Neither calculated nor measured, every value below is a machine-learned model's estimate of what the named method would find. Some random noise has been added.

Surrogate r2SCAN relaxed work of separation (impurity left on the energetically preferred surface) for Rh(111) on PtSi(011) (MnP structure) with F impurities at 7.7e14 cm⁻² where the two meet (remark: not checked against measurements): about 0.9 J/m2.
In the surrogate r2SCAN+rVV10 description of K(110) on TiC(110) (rock salt structure) with O at an areal density of 9.3 nm^-2 trapped beneath the film (remark: this method has passed no lab check, and failed one on pairs that react), the relaxed work of separation (cost per unit area of detaching the film, with the impurity on the more favourable face) is 2.0 J/m².
Property: film-substrate work of separation (including relaxation, with the impurity remaining on the surface where it is more stable); system: CrB-type NbB(111) coated with Mo(110), with 1.1e15 Si atoms per square centimetre at the boundary (remark: not checked against measurements); surrogate r2SCAN value: 3.5 J/m2.
Going by surrogate r2SCAN, the relaxed film-substrate work of separation for an interface holding 8.7 atoms/nm² of B between Ag(001) and WSi2(001) (molybdenum disilicide structure) (remark: not checked against measurements) should be 1.25 J/m2.
At the surrogate r2SCAN+rVV10 level, the separation energy per unit area (after relaxation, impurity kept on the side that minimizes the energy) for the Pd(001)/bixbyite-type In2O3(110) boundary decorated with an amount of O equivalent to 0.22 ML (remark: this method failed a lab check: a work of adhesion's change between two substrates) is 1.2 J/m2.
If you need the interfacial work of separation (both surfaces relaxed, impurity retained by the one that binds it more strongly) for the Pd(001)/baddeleyite-type HfO2(-111) interface after the addition of a sheet density of 1.1e15 F atoms per cm² (remark: this method failed a lab check: a work of adhesion's change between two substrates), surrogate r2SCAN+rVV10 gives 1.8 J/m2.
System: a film of Cu(111) on TaN-ended ε-TaN-type TaN(11-21) with 0.42 ML of S at the interface (remark: not checked against measurements); functional: surrogate r2SCAN; relaxed work of separation: about 1.26 J/m2.
For Al(111) in contact with B-ended TaB2(0001) (aluminium diboride structure) across an interface containing F impurities at 8.7e14 cm⁻² (remark: this method has passed no lab check, and failed one on pairs that react), the surrogate r2SCAN+rVV10 relaxed work of separation (cost per unit area of detaching the film, with the impurity on the more favourable face) is 1.87 J/m2.
The interfacial work of separation for an interface holding C at an areal density of 2.1 nm^-2 between Bi(0001) and bixbyite-type In2O3(110) (remark: this method failed a lab check: a work of adhesion's change between two substrates), according to surrogate r2SCAN+rVV10, is 0.6 J/m2.
With the surrogate r2SCAN+rVV10 functional, the relaxed interfacial work of separation for Sb(0001) deposited over a sheet density of 1.0e15 C atoms per cm² on La2SiO5(100) (X1 oxyorthosilicate structure) (remark: this method failed a lab check: a work of adhesion's change between two substrates) works out to about 0.5 J/m².
Method: surrogate r2SCAN; property: relaxed separation energy per unit area; structure: the Cr(110)-on-TaN(110) (rock salt structure) interface carrying an amount of F equivalent to 0.42 ML (remark: not checked against measurements); value: 1.2 J/m2.
Note on an overlayer of Ir(111) on Ru-ended caesium chloride-type RuSi(111) with N at 0.57 monolayer coverage at the buried interface (remark: not checked against measurements): relaxed separation work with surrogate r2SCAN is 2.4 J/m².
The surrogate r2SCAN+rVV10 functional places the interfacial work of separation for the In(101)/TiO2-ended SrTiO3(001) (cubic perovskite structure) junction incorporating Zr at an areal density of 6.6 nm^-2 (remark: this method failed a lab check: a work of adhesion's change between two substrates) at about 2.9 J/m2.
The surrogate r2SCAN prediction for the relaxed separation energy per unit area of the Rh(111)/Si-ended La2SiO5(010) (X1 oxyorthosilicate structure) junction incorporating 12.9 F atoms per square nanometre (remark: not checked against measurements) is 1.0 J/m2.
